Machine-learning estimates, not calculations

{"formula": "Ni", "sg": "Fm-3m", "case": "Cd migration by the vacancy mechanism, fcc, on Ni's site, paired with a vacancy of Ni", "xc": "ML-estimated r2SCAN", "energy barrier for diffusion (excluding formation) [eV]": 1.34}
{"formula": "Y3Al5O12", "sg": "Ia-3d", "case": "migration of interstitial Te, garnet, charge +2", "xc": "ML-HSE06", "diffusion barrier [eV]": 1.19}
{"formula": "SiC", "sg": "F-43m", "case": "titanium migration by the interstitial mechanism, 3C, charge +1", "xc": "ML-predicted r2SCAN", "hopping barrier for long-range diffusion [eV]": 2.35}
{"formula": "TiN", "case": "vacancy-assisted Ta on N sites (with V_N), rock-salt", "xc": "estimated r2SCAN", "migration energy [eV]": 3.82}
{"formula": "ZnS", "sg": "F-43m", "case": "Pd migration by the interstitial mechanism, zinc-blende, charge +1", "xc": "ML-estimated HSE06", "migration barrier [eV]": 0.36}
{"formula": "C", "sg": "Fd-3m", "case": "Sc_C + V_C complex, q = -2, diamond-cubic", "xc": "ML-predicted r2SCAN", "migration barrier [eV]": 8.45}
{"formula": "GaP", "sg": "F-43m", "case": "palladium migration by the interstitial mechanism, zinc-blende, charge 0", "xc": "estimated r2SCAN", "energy barrier for diffusion (excluding formation) [eV]": 0.48}
{"formula": "SnO2", "case": "Be_Sn–V_Sn complex carrying total charge -6, rutile", "xc": "ML-estimated HSE06", "kinetic barrier to long-range diffusion [eV]": 1.83}
{"formula": "AlAs", "case": "vacancy-assisted Sr on Al sites (with V_Al), q = -4, zinc-blende", "xc": "ML-predicted HSE06", "hopping barrier for long-range diffusion [eV]": 2.37}
{"formula": "bulk 2H-WSe2", "case": "Ge in interstitial configuration carrying total charge +2", "xc": "estimated HSE06", "migration energy [eV]": 1.42}
{"formula": "ZnSe", "sg": "F-43m", "case": "C_Se–V_Se complex with charge 0, zinc-blende", "xc": "ML-HSE06", "migration energy [eV]": 2.09}
{"formula": "SnO", "sg": "P4/nmm", "case": "migration of interstitial copper, tetragonal, charge +2", "xc": "ML-estimated r2SCAN", "long-range migration barrier [eV]": 0.64}
{"formula": "GaAs", "sg": "F-43m", "case": "Na_Ga–V_Ga pair in charge state -5, zinc-blende", "xc": "ML-predicted r2SCAN", "migration barrier [eV]": 2.11}
{"formula": "TiO2", "sg": "I41/amd", "case": "migration of interstitial Cr, anatase, charge +2", "xc": "ML-predicted r2SCAN", "migration energy [eV]": 0.95}
{"formula": "zinc-blende ZnTe", "case": "diffusing Ta interstitials [+3]", "xc": "ML-predicted r2SCAN", "long-range migration barrier [eV]": 1.54}
{"formula": "polar orthorhombic HfO2", "case": "Mn_int carrying total charge +1", "xc": "ML-predicted HSE06", "energy barrier for diffusion (excluding formation) [eV]": 2.45}
{"formula": "zinc-blende BAs", "case": "interstitially diffusing O with charge -2", "xc": "ML-r2SCAN", "migration barrier [eV]": 1.89}
{"formula": "hafnon, HfSiO4", "case": "interstitial Mo, q = 0", "xc": "ML-estimated HSE06", "migration enthalpy [eV]": 0.97}
{"formula": "Si", "case": "Sn_Si–V_Si pair, q = +2, diamond-cubic", "xc": "ML-predicted HSE06", "activation energy for migration [eV]": 1.82}
{"formula": "BeO", "case": "La_i with charge +3, wurtzite", "xc": "surrogate r2SCAN", "migration enthalpy [eV]": 2.34}
{"formula": "BN", "sg": "P63/mmc", "case": "migration of interstitial Lu, hexagonal, charge +3", "xc": "surrogate HSE06", "rate-limiting migration barrier [eV]": 0.86}
{"formula": "Si2N2O", "case": "Ti atom at an interstitial site in the +3 charge state, orthorhombic", "xc": "estimated HSE06", "migration barrier [eV]": 1}
{"formula": "CdTe", "sg": "F-43m", "case": "S migration by the interstitial mechanism, zinc-blende, charge +1", "xc": "ML-r2SCAN", "kinetic barrier to long-range diffusion [eV]": 0.75}
{"formula": "rutile GeO2", "case": "C_O–V_O complex in charge state +2", "xc": "ML-estimated HSE06", "migration energy [eV]": 2.58}
{"formula": "TiC", "sg": "Fm-3m", "case": "Re_C + V_C complex, rock-salt", "xc": "surrogate r2SCAN", "long-range migration barrier [eV]": 4.65}
{"formula": "bixbyite In2O3", "case": "-1 state of interstitial N atoms", "xc": "ML-estimated HSE06", "migration barrier [eV]": 1.89}
{"formula": "Ir", "sg": "Fm-3m", "case": "interstitial F diffusion, fcc", "xc": "ML-estimated r2SCAN", "diffusion barrier [eV]": 1.13}
{"formula": "NiSi2", "sg": "Fm-3m", "case": "Zn migration by the vacancy mechanism, fluorite-type, on Si's site, paired with a vacancy of Si", "xc": "ML-estimated r2SCAN", "hopping barrier for long-range diffusion [eV]": 1.98}
{"formula": "Al2O3", "sg": "C2/m", "case": "Cu(i) in the 0 charge state, θ-phase", "xc": "estimated HSE06", "rate-limiting migration barrier [eV]": 0.17}
{"formula": "zircon, ZrSiO4", "case": "Pt_int(+4)", "xc": "estimated HSE06", "energy barrier for diffusion (excluding formation) [eV]": 1.54}
{"formula": "InP", "sg": "F-43m", "case": "interstitial Au atom in charge state +1, zinc-blende", "xc": "ML-r2SCAN", "migration barrier [eV]": 0.59}
{"formula": "tetragonal ZrO2", "case": "As_O–V_O pair in the +1 charge state", "xc": "surrogate HSE06", "migration energy [eV]": 2.1}